Estimated by a model fitted to DFT

ML-HSE06 gives the Sc_Al–Y_Al pair in AlN a pair binding energy (neutral defects, positive means attraction) of -0.06 eV.
ML-predicted HSE06 gives N interstitial migration in 4H-SiC (charge state -2) a migration barrier of 2.34 eV.
estimated HSE06 predicts that the Ca_Al–Si_O pair in θ-Al₂O₃ (No. 12) (remark: shallow levels aren't counted) has a (-/2-) defect level above the top of the valence band of 4.72 eV.
surrogate HSE06 gives N on O's site next to Y on Cu's site in Cu2O (Pn-3m) a pair binding energy (Fermi energy at the valence band edge, positive means attraction) of 0.81 eV.
surrogate HSE06 predicts that the Na_Ga–Kᵢ pair in ZnGaInO₄ (No. 10) (chemically ordered alloy) (remark: shallow levels aren't counted) has a (+/0) defect level above the top of the valence band of 0.5 eV.
ML-estimated HSE06 predicts that the C_In–Fᵢ pair in c-In₂O₃ has a pair binding energy (Fermi level at the host's own trapped hole's level, positive means attraction) of 0.86 eV.
estimated HSE06 gives the Li_Ga–Y_Ga pair in GaN a pair binding energy (Li_Ga[0] + Y_Ga[0] ⇌ (Li_Ga-Y_Ga)[0], positive means attraction) of 0.35 eV.
ML-estimated r²SCAN gives Mo interstitial migration in diamond-cubic C (charge state +2) a migration barrier of 2.63 eV.
ML-r²SCAN gives Au interstitial migration in monoclinic HfO₂ (charge state +1) a migration barrier of 2.36 eV.
ML-HSE06 gives Ge on La's site next to N on O's site in hexagonal La2O3 (P-3m1) a pair binding energy (Fermi energy at the conduction band edge, positive means attraction) of 0 eV.
ML-estimated HSE06 predicts that the Ba_In–Mnᵢ pair in InP (remark: shallow levels aren't counted) has a (+/0) defect level below the bottom of the conduction band of 0.51 eV.
ML-HSE06 gives the Sr_Si–Zr_Si pair in hafnon (HfSiO₄) (remark: shallow levels aren't counted) a (-/2-) defect level above the top of the valence band of 2.34 eV.
ML-estimated HSE06 predicts that Ni on W's site next to O on S's site in 2H-WS2 (P63/mmc) has a pair binding energy (Ni_W[-] + O_S[0] ⇌ (Ni_W-O_S)[-], positive means attraction) of 0.19 eV.
surrogate r²SCAN predicts that P interstitial migration in bixbyite Y₂O₃ (charge state -1) has a migration barrier of 1.46 eV.
estimated HSE06 predicts that the Zn_Ca–Niᵢ pair in cubic CaF₂ has a pair binding energy (Zn_Ca[0] + Niᵢ[0] ⇌ (Zn_Ca-Niᵢ)[0], positive means attraction) of 0.93 eV.
estimated HSE06 gives the B_Hf–Y_Zr pair in ordered Hf₀.₅Zr₀.₅O₂ (No. 7) (chemically ordered alloy) (remark: shallow levels aren't counted) a (+/0) defect level above the top of the valence band of 0.66 eV.